Learned estimates of DFT results:

hafnium antimonide HfSb in Cmcm / ML-r²SCAN / predicted band gap: 0.00 eV
aluminum telluride Al7Te10 in R32 / ML-r2SCAN and r2SCAN+rVV10 / electronic permittivity: 6.94
amorphous Ni48Ti36Ta16 / ML-r²SCAN (remark: a learned potential made the glass; the modulus is about 15% above a fully relaxed glass's) / Young's modulus: 117 GPa
junction between SiGe (Ge fraction 0.375) and Si0.6875Ge0.28125Sn0.03125, (001) orientation, at the in-plane lattice constant of Si0.75Ge0.25 / ML-HSE06+SOC (remark: this method failed a lab check) / electron barrier from the first layer into the second: -0.04 eV
neodymium heptatantalate in P-6c2, pair of Ta_Nd and Nd_Ta antisite defects, charge: 0 / ML-r²SCAN / energy to exchange two nearby atoms: 3.14 eV
C11H7ClFN3O in P-1 / ML-r2SCAN+rVV10 / mean electron mass: 6.5 m_e
Mn8CuBr15Cl3F5 in C2/m / ML-r2SCANh / electronic permittivity: 4.53
Sm4Sc14TeS5 in C2 / ML-r2SCAN+rVV10 / bulk modulus: 70 GPa
Mo2SeO3 in P-6m2, pair of O_Se and Se_O antisite defects, charge: 0 / ML-r2SCAN+rVV10 / energy to exchange two nearby atoms: 0.38 eV
silver containing dissolved hafnium at 700 kelvin / ML-r²SCAN / free energy of segregation to grain boundaries: -0.08 eV
cubic SrTe(100) covered by tetragonal IrO2(101), lattice match 2 / ML-r2SCAN+rVV10 (remark: this method failed a lab check) / work of separation: 1.19 J/m²
cerium plutonium oxide CePu4O10 in I4/mmm / ML-r²SCAN / energy of formation: -3.65 eV/atom
trigonal ZrS2(0001) covered by orthorhombic CaBr2(110) / ML-r2SCAN+rVV10 (remark: this method failed a lab check) / work of separation: 0.12 J/m²
amorphous Ge28Te22Se6S44 / ML-r2SCAN+D3 (remark: a learned potential made the glass) / formation energy: -0.16 eV/atom
La2GaAs3P3Rh6 in P4/nmm / ML-r²SCAN / energy of formation: -0.95 eV/atom
CdAlAsS in R3m, (11-20) surface / ML-r2SCAN+rVV10 / ionization energy: 5.83 eV